According to ML-HSE06 + spin-orbit coupling, the AlAs1−xSbx (x = 0.0625)/AlP heterojunction, pseudomorphic on In0.0625Ga0.9375As(001) (remark: this method failed a lab check) has a valence band offset (AlAs0.9375Sb0.0625 relative to AlP) of 0.48 eV.
According to ML-r²SCAN+rVV10, melt-quenched amorphous HfO2–Ta2O5–Al2O3 (63.9 mol% HfO2, 23.1 mol% Ta2O5, 12.9 mol% Al2O3) (remark: a learned potential made the glass) has a Young's modulus (Y) of 128 GPa.
At the ML-r²SCAN+rVV10 level, amorphous Zn35Si32Ta19In14 oxide (remark: a learned potential made the glass) shows a density of 5.29 g/cm3.
At the ML-DFT-r2SCAN level, Ni2VS4 in Imma, orthorhombic shows a predicted bandgap energy of 0.00 eV.
According to ML-r²SCAN+rVV10, K3ScI6 in C2/c, monoclinic has a modulus of rigidity of 5.7 GPa.
At the ML-r²SCAN+rVV10 with HSE06 band edges level, Fm-3m Ag(100) on P41212 SiO2(100) (remark: this method failed a lab check) shows an electron injection barrier of 3.69 eV.
At the ML-DFT-r2SCAN level, YInGeS in P-3m1, trigonal shows an intrinsic resistivity at 300 K of 114 μΩ·cm.
According to ML-DFT-PBEsol, YTi3V4Mo4B8C4 in Amm2 has a predicted bandgap energy of 0.00 eV.
According to ML-DFT-HSE06, ZnLa2TiN4 in Cmcm, orthorhombic has a predicted bandgap energy of 1.94 eV.
At the ML-r²SCAN with HSE06's shift level, melt-quenched amorphous In19Ge15Si11Te55 (at.%) (remark: a learned potential made the glass; this method failed a lab check) shows a predicted E_Tauc of 0.71 eV.
According to ML-r²SCAN with HSE06 band edges, a Ge-on-As antisite defect in BiGeAsO6 in P-31c, trigonal (remark: further charges may be stable) has a charge-state transition level (0/−) referenced to the VBM of 0.27 eV.
According to ML-DFT-r2SCAN, melt-quenched amorphous Si0.7Sc0.18La0.12O1.19N0.44 (remark: a learned potential made the glass) has a predicted bandgap with tail states of 3.32 eV.
According to ML-r²SCAN+rVV10, a CaO(100) (Fm-3m)/ThNiSn(100) (F-43m) junction (remark: this method failed a lab check) has a W_sep of 1.01 J/m².
At the ML-r²SCAN+rVV10 with HSE06 band edges level, the TiN(110)/ML BiOCl junction (remark: this method failed a lab check) shows an electron injection barrier of -0.41 eV.
According to ML-DFT-r2SCAN, PuScAl2Pb2O9 in P21/c, monoclinic has an effective hole mass of 4.6 m₀.
At the ML-r²SCAN+rVV10 level, melt-quenched amorphous SnO2–B2O3–P2O5–Y2O3 (87.6 mol% SnO2, 6.7 mol% B2O3, 3.9 mol% P2O5, 1.7 mol% Y2O3) (remark: a learned potential made the glass) shows a density of 5.86 g/cm3.
At the ML-DFT-r2SCAN level, the Pd5Au4Sn (101) surface in P4/m, tetragonal shows a vacuum work function of 4.90 eV.
According to ML-DFT-r2SCAN, Ca and Ti on each other's sites in Ca2TiO4 in Imma, orthorhombic (charge: 0) has a total energy change on exchanging the positions of two nearby atoms of 1.42 eV.
At the ML-DFT-r2SCAN level, Pr2Pd4P3 in I-4m2, tetragonal (remark: 4f levels left out) shows a predicted bandgap energy of 0.00 eV.
At the ML-DFT-r2SCAN level, LiC6 in P-6m2, hexagonal shows a bulk modulus B_0 of 166 GPa.
At the ML-DFT-r2SCAN level, W5TaRh2 in P-4m2 shows a bulk modulus B_0 of 305 GPa.
According to ML-DFT-r2SCAN, Nd2MgNi2 in P4/mbm, tetragonal has an intrinsic resistivity at 300 K of 53 μΩ·cm.
At the ML model of the study of adsorption in HSE06+D4 (starting from r²SCAN's structures) level, the KNaPuTlO5 (010) surface in Pc, monoclinic shows an OH adsorption energy (HSE06+D4) of 1.36 eV.
At the ML-r²SCAN+rVV10 level, the NbN(100)/ML arsenene junction shows an unrelaxed work of adhesion of 1.36 J/m².
At the ML-DFT-PBEsol level, the (110) surface of HfIrSi in Ccce shows a surface energy σ of 2.56 J/m².
According to ML-HSE06+D3, YSe in C2/m has a predicted bandgap energy of 0.00 eV.
At the ML-r²SCAN+U+rVV10 level, the (0001) surface of SrFe4O8 in R-3m shows an E_vac − E_VBM of 2.74 eV.
According to ML-r²SCAN+rVV10, melt-quenched amorphous C21H13N11Si55 (density 2.335 g/cm³) (remark: a learned potential made the glass) has a Young's modulus (Y) of 141 GPa.
According to ML-r²SCAN with HSE06 band edges, the ZrNi2Ga/Si(110) contact, with segregated La (remark: this method failed a lab check) has an electron injection barrier of 0.37 eV.
According to ML-DFT-r2SCAN, Y5O4F7 in C2, monoclinic has a predicted bandgap energy of 5.81 eV.
At the ML-r²SCAN+rVV10 level, Cu13Ge2 in P-1, triclinic shows a bulk modulus B_0 of 158 GPa.
At the ML-DFT-r2SCAN level, AcCdIO6 in P312, trigonal shows an effective hole mass of 5.2 m₀.